# Estimates from a network trained on simulations (not first-principles results)

| Crystal | Symmetry | Case | Method | Remark | Result |
|---|---|---|---|---|---|
| V₂F₇ | Pbcn | - | ML-HSE | - | estimated band gap 2.61 eV |
| Be₂SeS | P4̄m2 | - | ML-r2SCAN, quasi-harmonic to first order | - | mean linear thermal expansion coefficient at 300 K from r2SCAN 6.9 ppm/°C |
| ML WS₂ supported on Ag(110) | - | - | ML-r2SCAN+rVV10 | - | unrelaxed work of separation W_sep 0.70 J/m² |
| VCoSi/CdZnTe₂(110) contact | - | - | ML-r2SCAN with HSE06 band edges | this method failed a lab check | barrier height Φ_Bn 0.48 eV |
| Zn₈Se₇S | F4̄3m | N at the S position | an ML model of the study of a defect (r2SCAN, against HSE06's band edges) | further charges may be stable | ΔH_f of the defect at E_F = E_VBM + E_g/2 in its most favorable growth limit 1.62 eV |
| In₃BiTe₆ | P1 | - | ML-HSE | - | estimated band gap 1.14 eV |
| amorphous Al44Si35K21 oxynitride with 28% N | - | - | ML-r2SCAN+rVV10 | a learned potential made the glass | mass density ρ_m 2.71 g/cm3 |
| YGa/diamond(001) contact | - | - | ML-r²SCAN | - | interfacial energy σ 3.39 J/m² |
| KNbO₃/Pb₀.₅Sr₀.₅TiO₃ heterojunction, strained to SrHfO₃ (001) | - | - | an ML model of a dielectric-dependent hybrid + SOC | this method failed a lab check | CBM of Sr₀.₅Pb₀.₅TiO₃ relative to KNbO₃ 0.45 eV |
| Zn₂Yb | P6₃/mmc | - | ML-r²SCAN | - | electron-phonon resistivity at 300 K 22.4 μΩ-cm |
| amorphous Si22Sb6Se72 | - | - | ML-r2SCAN+rVV10 | a learned potential made the glass | formation energy per atom (E_form) -0.28 eV per atom |
| Pt₈SrCa₃ | P4mm | - | ML-r²SCAN | - | plasma frequency ω_p 4.01 eV |
| KSb | P2₁/c | Se at the Sb position | ML-r2SCAN+rVV10 with HSE06 band edges | further charges may be stable | (+1/0) level relative to the valence band maximum 0.53 eV |
| aluminium oxyfluoride | P4₁2₁2 | - | ML-optB86b-vdW | - | ΔE_f -3.38 eV per atom |
| Ta4AsP | P42/mnm | - | ML-r²SCAN | without LO-TO splitting | highest Γ-point phonon frequency 361 cm-1 |
| amorphous Y0.7N0.3O1.8 on 4H-SiC | - | - | ML-r2SCAN with hybrid band edges | a learned potential made the glass; this method failed a lab check | CBM of Y₀.₇N₀.₃O₁.₈ relative to 4H-SiC 0.16 eV |
| In₃Sc₂SmS₉ | P2₁/c | - | ML-r²SCAN | - | r2SCAN high-frequency relative permittivity 6.54 |
| amorphous Zn40Si36Sn19Ga5 oxide | - | - | ML-r2SCAN+rVV10 | a learned potential made the glass | mass density ρ_m 4.46 g/cm3 |
| N₃₄H₄₄ | P1̄ | - | ML-r2SCAN+rVV10 | - | conduction-band effective mass 13.9 m_0 |
| Sc₃MnLi₂CsO₇ | R3m | - | ML-r2SCAN+U | - | elastic shear modulus 60 GPa |
| BaZr0.75Sn0.25O3/SrZrO3 on BaZr0.5Sn0.5O3(001) | - | - | an ML model of a dielectric-dependent hybrid + SOC | this method failed a lab check | CBM of SrZrO₃ relative to BaZr₀.₇₅Sn₀.₂₅O₃ 0.15 eV |
| bilayer CoC2N2Se2 | - | - | ML-r2SCAN+rVV10 | this method failed a lab check | separation energy per unit area 0.225 J/m² |
| Ba₄Ge₁₀Te₆Ir₉Pd | Pm | (310) face | ML-RPBE | - | RPBE adsorption energy of N 0.63 eV |
| Cu2CeTe2Se | C2/m | C on Te's site | ML-DD-RSH-CAM | further charges may be stable | (0/-1) level relative to the valence band maximum 0.23 eV |